Machine-learning estimates, not calculations

- WC (10-10) on a CrB (010) substrate: estimated r2SCAN+rVV10 work of separation 6.56 J m-2
- LaPb<sub>3</sub> (110) on a Ba<sub>2</sub>BiSbO<sub>6</sub> (11-20) substrate: estimated r2SCAN+rVV10 (remark: this method failed a lab check: work of separation) work of separation 1.44 J m-2